Output of a DFT surrogate for known or invented materials:

[ML-r²SCAN with HSE06 band edges] C15H11NO2S [P-1], Cl on O's site, in the growth that favours it most (remark: further charges may be stable): formation energy with Fermi level in mid gap = 1.45 eV
[ML-r2SCAN] TaNbPt2Ga2 [Pm], (011) surface: ionization potential = 4.42 eV